A fitted model's guesses for known or invented materials

1. Sc₂Te₂Se (Fdd2, no. 43): ML-r²SCAN+rVV10 constant-volume specific heat (Cv, 298 K) 0.28 J/(g K)
2. Mg₂AuGa (P2₁/m, no. 11): ML-r²SCAN+rVV10 constant-volume specific heat (Cv, 298 K) 0.30 J/(g K)
3. LaGeF₇ (P2₁, no. 4): ML-DFT (r2SCAN) constant-volume specific heat (Cv, 298 K) 0.55 J/(g K)
4. LaSb₃ (Pm3̄m, no. 221): ML-DFT (r2SCAN) constant-volume specific heat (Cv, 298 K) 0.20 J/(g K)
5. K₅LiCe₂(SO₄)₆ (C2/m, no. 12): ML-r²SCAN+U constant-volume specific heat (Cv, 298 K) 0.61 J/(g K)
6. Sr₅Ca₅Au₄O₁₆ (P1, no. 1): ML-DFT (r2SCAN) constant-volume specific heat (Cv, 298 K) 0.37 J/(g K)
7. CaAu₂O₄ (I4₁/a, no. 88): ML-DFT (r2SCAN) constant-volume specific heat (Cv, 298 K) 0.27 J/(g K)
8. LuTl₃B₂O₆ (P6₃mc, no. 186): ML-DFT (r2SCAN) constant-volume specific heat (Cv, 298 K) 0.24 J/(g K)
9. CaGa10SnAs12 (P2/m): ML-r²SCAN+rVV10 constant-volume specific heat (Cv, 298 K) 0.32 J/(g K)
10. AgMgNi₂F₈ (C2/m, no. 12): ML-r²SCAN+U constant-volume specific heat (Cv, 298 K) 0.63 J/(g K)
11. MnNbRh₄ (I4/m, no. 87): ML-DFT (r2SCAN) constant-volume specific heat (Cv, 298 K) 0.25 J/(g K)
12. Zn₇Ga₃₂Au (C2, no. 5): ML-DFT (r2SCAN) constant-volume specific heat (Cv, 298 K) 0.33 J/(g K)
13. neodymium sulfate (R3̄c, no. 167): ML-DFT (r2SCAN) constant-volume specific heat (Cv, 298 K) 0.50 J/(g K)
14. Mn2PtS6 (C2/m): ML-r²SCAN+rVV10 constant-volume specific heat (Cv, 298 K) 0.40 J/(g K)
15. CsGdZnSe₃ (P2/c, no. 13): ML-r²SCAN+rVV10 constant-volume specific heat (Cv, 298 K) 0.24 J/(g K)
16. Ag₂Sc₂ZrS₆ (P3̄1m, no. 162): ML-DFT (r2SCAN) constant-volume specific heat (Cv, 298 K) 0.43 J/(g K)
17. BaSr₂CaAg₄P₄ (P3̄m1, no. 164): ML-DFT (r2SCAN) constant-volume specific heat (Cv, 298 K) 0.31 J/(g K)
18. pyrochlore In₂Mn₂O₇: ML-r²SCAN+U constant-volume specific heat (Cv, 298 K) 0.45 J/(g K)
19. Li₈Mg₂V₂AsO₁₂F₃ (C2/m, no. 12): ML-r²SCAN+rVV10 constant-volume specific heat (Cv, 298 K) 0.95 J/(g K)
20. Al₂Te₂S (I4₁md, no. 109): ML-r²SCAN+rVV10 constant-volume specific heat (Cv, 298 K) 0.33 J/(g K)
21. In7Fe2Ni8Au3 (Im-3m): ML-DFT (r2SCAN) constant-volume specific heat (Cv, 298 K) 0.24 J/(g K)
22. AgCdNi₂F₈ (C2/m, no. 12): ML-r²SCAN+U constant-volume specific heat (Cv, 298 K) 0.54 J/(g K)
23. Mg₃GaAlS₆ (C2/c, no. 15): ML-DFT (r2SCAN) constant-volume specific heat (Cv, 298 K) 0.68 J/(g K)
24. ZnGeC (P3̄, no. 147): ML-DFT (r2SCAN) constant-volume specific heat (Cv, 298 K) 0.40 J/(g K)